Surrogate-model predictions

Compound	Symmetry	Case	Method	Migration barrier [eV]
trisilicon tetranitride	P63/m, no. 176	diffusion of interstitial Ta, β-phase, charge state 0	surrogate r2SCAN	1.05
gallium sesquioxide	C2/m, no. 12	diffusion of interstitial Si, β-phase, charge state +2	ML-predicted r2SCAN	1.08
aluminium nitride	-	diffusion of interstitial C, charge state 0	ML-predicted r2SCAN	1.84
germanium	-	diffusion of interstitial Sb, charge state +1	ML-HSE06	0.98